Estimated by a model fitted to DFT

Formula & Functional & Remark & Ideal work of separation [J/m²] \\
\hline
δ-NbN(100) grown on tetragonal Zr$_3$Te(100) & ML-estimated r2SCAN+rVV10 & - & 2.5 \\
tetragonal Co$_2$B(211) grown on MAX-phase Ti$_2$AlN(0001) & ML-estimated r2SCAN+rVV10 & - & 5.6 \\
Ccce AuSn4(001) on P63/mmc CuScO2(10-10) & ML-estimated r2SCAN+rVV10 & this method failed a lab check: work of separation & 0.6 \\
Sr-terminated SrHfO$_3$(101) (orthorhombic perovskite structure)/Ca(111) interface & ML-estimated r2SCAN+rVV10 & this method failed a lab check: a work of adhesion's change between two substrates & 1 \\
Fm-3m NdTe(100) on P4/mbm Nb3B2(100) & ML-estimated r2SCAN+rVV10 & - & 2.2 \\
tetragonal Fe$_2$B(211) grown on CsCl-type YbPd(111) & ML-estimated r2SCAN+rVV10 & - & 2.6 \\
hcp Tl(10-11) grown on tetragonal VNi$_3$(101) & ML-estimated r2SCAN+rVV10 & - & 2.7 \\
orthorhombic Y$_3$Ge$_5$(010) grown on hexagonal Ni$_3$N(10-11) & ML-estimated r2SCAN+rVV10 & - & 3.3 \\